{"formula": "Zn2InSb", "sg": "P63/mmc", "xc": "ML-DFT (r2SCAN)", "second-order elastic constant C12 [GPa]": 49}
{"formula": "Ba8Sr2Sb", "sg": "Immm", "xc": "ML-DFT (r2SCAN)", "second-order elastic constant C12 [GPa]": 5}
{"formula": "Sr42Zn14Pd8Pt7W", "sg": "I-4", "xc": "ML-DFT (r2SCAN)", "second-order elastic constant C12 [GPa]": 20}
{"formula": "Fe₅CrHfSi₄", "sg": "P31m", "xc": "ML-DFT (r2SCAN)", "second-order elastic constant C12 [GPa]": 101}
{"formula": "Hf2MgRh3", "sg": "Immm", "xc": "ML-DFT (r2SCAN)", "second-order elastic constant C12 [GPa]": 132}
{"formula": "Cs₂RhAu", "sg": "P4/mmm", "xc": "ML-DFT (r2SCAN)", "second-order elastic constant C12 [GPa]": 15}
{"formula": "YBiSi", "sg": "Cmcm", "xc": "ML-DFT (r2SCAN)", "second-order elastic constant C12 [GPa]": 38}
{"formula": "Ni₆AlTi₂Sb₅", "sg": "P2/c", "xc": "ML-DFT (r2SCAN)", "second-order elastic constant C12 [GPa]": 87}
{"formula": "Ti5Ag3S", "sg": "P63/mcm", "xc": "ML-DFT (r2SCAN)", "second-order elastic constant C12 [GPa]": 95}
{"formula": "PdZn3S2", "sg": "P1", "xc": "ML-r2SCAN+rVV10", "second-order elastic constant C12 [GPa]": 55}
{"formula": "Sr₃BO₃P", "sg": "P1", "xc": "ML-r2SCAN+rVV10", "second-order elastic constant C12 [GPa]": 37}
{"formula": "Sc₃Se₄", "sg": "C2/m", "xc": "ML-DFT (r2SCAN)", "second-order elastic constant C12 [GPa]": 30}
{"formula": "Rh₂Pd₂In₂CaK", "sg": "P1̄", "xc": "ML-DFT (r2SCAN)", "second-order elastic constant C12 [GPa]": 41}
{"formula": "IrLa₂Si₃", "sg": "Fmmm", "xc": "ML-DFT (r2SCAN)", "second-order elastic constant C12 [GPa]": 53}
{"formula": "Ru₅Si₃", "sg": "Pbam", "xc": "ML-DFT (r2SCAN)", "second-order elastic constant C12 [GPa]": 189}
{"formula": "Nb₉Ge₂Sb", "sg": "I4/mmm", "xc": "ML-DFT (r2SCAN)", "second-order elastic constant C12 [GPa]": 147}
{"formula": "Mn₁₂Co₃As₁₆Pd", "sg": "Pmm2", "xc": "ML-DFT (r2SCAN)", "second-order elastic constant C12 [GPa]": 46}
{"formula": "GaAgGeSe₄", "sg": "I4̄", "xc": "ML-r2SCAN+rVV10", "second-order elastic constant C12 [GPa]": 26}
{"formula": "GaZnAg", "sg": "P6̄m2", "xc": "ML-DFT (r2SCAN)", "second-order elastic constant C12 [GPa]": 82}
{"formula": "Co3Rh2Ga8", "sg": "F-43m", "xc": "ML-DFT (r2SCAN)", "second-order elastic constant C12 [GPa]": 113}
{"formula": "RuTcLaSi₂", "sg": "I4̄m2", "xc": "ML-DFT (r2SCAN)", "second-order elastic constant C12 [GPa]": 108}
{"formula": "MnBa₄", "sg": "Cmce", "xc": "ML-r2SCAN+rVV10", "second-order elastic constant C12 [GPa]": 4}
{"formula": "AlZn₁₁Fe", "sg": "C2/m", "xc": "ML-DFT (r2SCAN)", "second-order elastic constant C12 [GPa]": 68}
{"formula": "Al₂SbP", "sg": "I4̄2d", "xc": "ML-r2SCAN+rVV10", "second-order elastic constant C12 [GPa]": 54}